A fitted model's guesses for possibly hypothetical materials.

Formula  Space group  Method  Rigidity modulus [GPa]
Li8ZnGa2Te3S3O2  P-1  ML-r²SCAN  20
Sc5HfNi6 intermetallic  Pna21, no. 33  ML-r²SCAN  41
LaSc2Zr  P4/mmm  ML-r²SCAN  26
Si4Te5  I4/m, no. 87  ML-r²SCAN+rVV10  26
copper indium silver telluride Cu2InAg2Te4  P2/m, no. 10  ML-r²SCAN+D4  16
Cu2ZrSn intermetallic  Fm-3m, no. 225  ML-r²SCAN  32
Sc8NbVC5N5  Fmm2, no. 42  ML-r²SCAN  159
CoAlTeO6  C2/c, no. 15  ML-r²SCAN+U  97